# Approximate values from a learned model for possibly hypothetical materials (not first-principles results)

a film of BaS (100) on Cu (100) was studied in ML-r2SCAN+rVV10 (remark: this method failed a lab check), where its work of separation equals 1.05 J/m².
Within ML-HSE06, on the structure from r2SCAN+U, LaGdCuTiO₆ (P1, No. 1) is found to have an electronic permittivity of 4.92.
Within ML-r2SCAN+rVV10, C₃H₈N₂O₆Zn (P2₁2₁2₁, No. 19) is found to have a hole mass of 7.5 m_e.
CdBeO₂ (Pa3̄, No. 205) was studied in ML-r2SCAN+rVV10, quasi-harmonic to first order, where its mean linear thermal expansion at 300 K by r2SCAN equals 6.9 10⁻⁶/K.